Provenance: each value below was estimated by a machine-learned model emulating the named method, and none was calculated or measured. Some random noise has been added.

Surrogate HSE06 predicts the neutral-pair binding energy (positive when the pair is more stable than its separate neutral parts) for the B-on-Zn substitution adjacent to a vacancy left by a missing Ga atom in InGaZnO4 to be about 3.27 eV.
Entry for Te substituting for O immediately neighbouring Mo occupying one In site in bixbyite In2O3: surrogate HSE06 pairing energy (isolated neutral defects minus neutral pair, positive if bound) = about 0.0 eV.
At the surrogate HSE06 level, the neutral-pair binding energy for the Se_C substitutional defect with the Ti_Si substitutional defect as its nearest neighbour in SiC (F-43m) is 1.2 eV.
For O at an interstitial site trapped at a vacant Si site in HfSiO4, the binding energy (energy released when two neutral defects form a neutral pair) at the surrogate HSE06 level of theory is about 4.0 eV.
The predicted neutral binding energy (referenced to the two isolated neutral defects, positive if pairing is favoured) for the first-neighbour pair formed by the C_Ga substitutional defect and W substituting for Ga in GaAs, using surrogate HSE06, is about 0.4 eV.
Turning to the F_i defect directly beside the H-on-Sb substitution in zinc-blende GaSb, the surrogate HSE06 association energy (energy released on pairing, with all species neutral) amounts to about 1.8 eV.
Method: surrogate HSE06; property: pairwise binding energy; structure: F substituting for C paired with an extra Zr atom between lattice sites at nearest-neighbour distance in SiC (F-43m) (remark: all defects neutral); value: 3.9 eV.
